{"formula": "cubic CoSc2S4 (cobalt scandium sulfide)", "sg": "Fd-3m", "case": "(100) surface", "xc": "an ML model of the study of adsorption in HSE06 (starting from r²SCAN+rVV10's structures)", "oxygen adsorption energy calculated with the HSE06 hybrid functional [eV]": 1.5}
{"formula": "orthorhombic AgCaSe (silver calcium selenide)", "sg": "Cmcm", "case": "(102) surface", "xc": "an ML model of the study of adsorption in HSE06 (starting from r²SCAN's structures)", "sulfur adsorption energy calculated with the HSE06 hybrid functional [eV]": -0.8}
{"formula": "orthorhombic Hf4Co2Al5 intermetallic", "sg": "Pbam", "case": "(100) surface", "xc": "an ML model of the study of adsorption in HSE06 (starting from r²SCAN's structures)", "oxygen adsorption energy calculated with the HSE06 hybrid functional [eV]": -2.8}
{"formula": "tetragonal B12Nb4Ru3V(112) surface", "sg": "P4/mmm", "xc": "ML-RPBE", "ΔE_H (RPBE) [eV]": -0.4}
{"formula": "orthorhombic Rh3Te8 (rhodium telluride)", "sg": "Pma2", "case": "(010) surface", "xc": "ML-RPBE", "ΔE_H (RPBE) [eV]": -0.1}
{"formula": "trigonal LaMg2Sb2 (lanthanum magnesium antimonide)", "sg": "P-3m1", "case": "(10-12) surface", "xc": "ML-RPBE", "ΔE_H (RPBE) [eV]": -0.3}
{"formula": "monoclinic W2CoC2 (tungsten cobalt carbide)", "sg": "C2/c", "case": "(10-1) surface", "xc": "ML-DFT-r2SCAN", "F adsorption energy (r2SCAN) [eV]": -1.1}
{"formula": "TiO", "sg": "Fm-3m", "case": "(100) surface", "xc": "ML-DFT-r2SCAN", "F adsorption energy (r2SCAN) [eV]": -2.3}